# Predictions of a model fitted to DFT for known or invented materials (not simulated directly)

ML-DFT-r2SCAN run on Ti13Mo4Al15N6 (Pm-3m), (110) surface plane finished: E_surf = 2.08 J m⁻²
ML-r²SCAN+D3 run on a-As₁₇Te₆₈Se₁₅ (remark: a learned potential made the glass) finished: energy of formation = 0.10 eV/atom
ML-HSE06+SOC run on AlSb/Zn0.0625Mg0.9375S0.8125Se0.1875 heterojunction grown on InP(001) (remark: this method failed a lab check) finished: valence band offset Ev(AlSb) − Ev(Zn0.0625Mg0.9375S0.8125Se0.1875) = 2.54 eV
an ML model of a dielectric-dependent hybrid+SOC run on Ba0.5Sr0.5TiO3/SrZr0.75Ti0.25O3 on LaGaO3(001) (remark: this method failed a lab check) finished: valence band offset Ev(Ba0.5Sr0.5TiO3) − Ev(SrZr0.75Ti0.25O3) = 0.64 eV
ML-r²SCAN with HSE06 band edges run on B1 AlN, Be substitutional on Al (remark: further charges may be stable) finished: (1−/0) thermodynamic transition level above the valence band edge = 0.37 eV
ML-r²SCAN+rVV10 with HSE06 band edges run on RbHgF3(110) [Pm-3m]/NaHoS2(10-14) [R-3m] interface (remark: 4f levels left out) finished: valence band offset Ev(RbHgF3) − Ev(NaHoS2) = -1.38 eV
ML-r²SCAN+rVV10 run on NiSbSe3 in bilayer form (remark: this method failed a lab check) finished: energy per unit area required to separate the layers = 0.377 J m⁻²
ML-r²SCAN with HSE06's shift run on amorphous Al69Ti11La10Zr10 oxide (remark: a learned potential made the glass; this method failed a lab check) finished: estimated Tauc-plot optical bandgap = 4.54 eV
an ML model of the study of adsorption in HSE06+D4 (starting from r²SCAN's structures) run on Bi6MoO12 (P2_1), (10-1) surface plane finished: HSE06+D4 adsorption energy of hydrogen = -0.37 eV
ML-DFT-r2SCAN run on ordered YGe0.25Si0.75 (Pmm2) finished: shear modulus μ = 66 GPa
ML-DFT-r2SCAN run on Zr10Al4TeS2 (R3m), neutral vacant S site, in the sulfur-rich limit finished: ΔEf = 4.29 eV
ML-r²SCAN+rVV10 run on Th3Pd3Sb4 (I-43d), (100) surface plane finished: E_surf = 1.50 J m⁻²